Estimates for ideal, clean interfaces

formula & functional & remark & ideal work of separation [J m-2] \\
\hline
Pm-3n Nb3Pt(111) on P-3m1 MgI2(0001) & surrogate r2SCAN+rVV10 & this method failed a lab check: work of separation & 0.66 \\
Fd-3m NdMg2(111) on Fm-3m ThN(111) & surrogate r2SCAN+rVV10 & - & 2.37 \\
ThN(100)/FeF2(110) interface & surrogate r2SCAN+rVV10 & this method failed a lab check: work of separation & 2.27 \\
Pnma Cr3C2(101) on Fm-3m Au(110) & surrogate r2SCAN+rVV10 & - & 3.05 \\
Li(100)/Pt2Si(101) interface & surrogate r2SCAN+rVV10 & - & 2.8 \\
Re(0001) on Li2O(110) & surrogate r2SCAN+rVV10 & this method failed a lab check: a work of adhesion's change between two substrates & 1.43 \\
InBi(001)/HfH2(112) interface & surrogate r2SCAN+rVV10 & - & 1.12 \\
V2O5(001)/wurtzite CuI(10-10) interface & surrogate r2SCAN+rVV10 & - & 0.34 \\
CaO2(001)/CsPbF3(100) interface & surrogate r2SCAN+rVV10 & - & 0.66 \\
Ta2GaC(0001)/tetragonal MoO2(001) interface & surrogate r2SCAN+rVV10 & - & 3.52 \\
MgSb2O6(100)/NaH(100) interface & surrogate r2SCAN+rVV10 & - & 0.58 \\
Cu(100)/MgI2(0001) interface & surrogate r2SCAN+rVV10 & this method failed a lab check: work of separation & 0.35 \\
body-centered cubic W(110)/GaSb(110) interface & surrogate r2SCAN+rVV10 & this method failed a lab check: work of separation & 2.59 \\
Nb2Se(001)/CaMg2N2(10-11) interface & surrogate r2SCAN+rVV10 & this method failed a lab check: work of separation & 1.41 \\
Im-3m Nb(110) on Cc Cu2GeSe3(010) & surrogate r2SCAN+rVV10 & this method failed a lab check: work of separation & 2.96 \\
Cu3Au(111) on Mo-ended Mo3Si(110) (A15 structure) & surrogate r2SCAN+rVV10 & this method has passed no lab check, and failed one on pairs that react & 3.94 \\
TaRu(111)/NbB(001) interface & surrogate r2SCAN+rVV10 & - & 4.47 \\
Ag3PS4(100)/MgI2(0001) interface & surrogate r2SCAN+rVV10 & - & 0.2 \\
Ta2N(10-10)/SrCaSi(001) interface & surrogate r2SCAN+rVV10 & this method failed a lab check: work of separation & 1.97 \\
I4/mmm PbF4(001) on Fm-3m Tl2PtCl6(100) & surrogate r2SCAN+rVV10 & - & 0.22 \\
Fm-3m NdSb(100) on I4/mcm W5Si3(100) & surrogate r2SCAN+rVV10 & - & 1.85 \\
WSe2(0001)/tetragonal PbTiO3(100) interface & surrogate r2SCAN+rVV10 & - & 0.45 \\
Cu2O(110)/BaMgF4(010) interface & surrogate r2SCAN+rVV10 & - & 0.83 \\
hexagonal Co(10-10)/Ag3Sn(100) interface & surrogate r2SCAN+rVV10 & - & 2.67 \\
Pnma LaScO3(001) on I-42d CuAlS2(101) & surrogate r2SCAN+rVV10 & - & 1.79 \\
Co(0001) on TeO2(101) & surrogate r2SCAN+rVV10 & this method failed a lab check: a work of adhesion's change between two substrates & 1.36 \\
CoAl(110)/Fe4N(100) interface & surrogate r2SCAN+rVV10 & - & 4.77 \\
ScAl3(100)/K2Te(111) interface & surrogate r2SCAN+rVV10 & this method failed a lab check: work of separation & 0.3 \\
Ni(001) on Pd2Si(0001) & surrogate r2SCAN+rVV10 & this method has passed no lab check, and failed one on pairs that react & 3.52 \\
InSe(0001) [P63/mmc]/SiO2(110) [I-42d] interface & surrogate r2SCAN+rVV10 & - & 0.65 \\
YPd3(111)/PdHg(101) interface & surrogate r2SCAN+rVV10 & - & 2.91 \\
Mo3Te4(10-11)/ZrW2(110) interface & surrogate r2SCAN+rVV10 & - & 2.52 \\